Estimates for ideal, clean interfaces

formula  functional  remark  work of separation (WoS) [J/m2]
Pna21 ZnSiN2(010) on Fm-3m MnS(100)  surrogate r2SCAN+rVV10  -  1.9
MoO2(010) (P2_1/c)/SrTiO3(100) (Pm-3m) interface  surrogate r2SCAN+rVV10  this method failed a lab check: work of separation  1.2
Pm-3m Cu3Au(100) on Pnma CaTiO3(010)  surrogate r2SCAN+rVV10  this method failed a lab check: work of separation  1.7
P6/mmm AlB2(0001) on Fm-3m Pb(110)  surrogate r2SCAN+rVV10  -  1.1
R-3m Sb(0001) on F-43m ZnTe(111)B  surrogate r2SCAN+rVV10  this method failed a lab check: work of separation  0.4
RuAl(100) (Pm-3m)/SmRh(111) (Pm-3m) interface  surrogate r2SCAN+rVV10  -  4.5
Sm2O2S(0001) (P-3m1)/GaP(111)B (F-43m) interface  surrogate r2SCAN+rVV10  -  0.9
La2O2S(0001) (P-3m1)/RbNdO2(0001) (R-3m) interface  surrogate r2SCAN+rVV10  -  0.3
Fm-3m Au(110) on Fm-3m Rb2Se(110)  surrogate r2SCAN+rVV10  this method failed a lab check: work of separation  1
P63mc MoN(11-20) on Pnma Ni2Ge(001)  surrogate r2SCAN+rVV10  -  3.7
MgGeAs2(110) (I-42d)/BaCu2Se2(100) (Pnma) interface  surrogate r2SCAN+rVV10  -  1.2
Mo(100) (Im-3m)/Cr5B3(101) (I4/mcm) interface  surrogate r2SCAN+rVV10  -  5.8
InS(101) (Pnnm)/PbI2(0001) (P6_3mc) interface  surrogate r2SCAN+rVV10  -  0.2